Approximate values: calculated results with some random noise added.

For substitutional Ga on Ge or Si sites at the Ge/Si(001) interface (1.69×10¹⁴ per cm²), the interface segregation energy E_seg with respect to bulk Si at the approximate DFT (r2SCAN) level of theory is about -0.58 eV.
Estimated E(solute at interface) − E(solute in bulk In0.5Ga0.5P) for Cu as an interstitial at the interface of In0.5Ga0.5P on GaAs(001) (0.78×10¹⁴ per cm²) (approximate DFT (r2SCAN)): about -0.03 eV.
The approximate hybrid DFT (HSE06) prediction for the E(solute at interface) − E(solute in bulk GaAs) of substitutional Cd on the Al or Ga site at the Al0.25Ga0.75As/GaAs(001) heterointerface (1.56×10¹⁴ per cm²) is -0.02 eV.
The entry for Zn in place of Al or Ga at the interface of Al0.25Ga0.75As on GaAs(001) (0.78×10¹⁴ per cm²) records the approximate DFT (r2SCAN) E(solute at interface) − E(solute in bulk Al0.25Ga0.75As) as -0.07 eV.
For substitutional Fe on the Ga or In site at the In0.25Ga0.75N/GaN(0001) heterointerface (2.85×10¹⁴ per cm²) (remark: a nearly equal site gives another shift), the E(solute at interface) − E(solute in bulk GaN) expected from approximate hybrid DFT (HSE06) is about 0.0 eV.
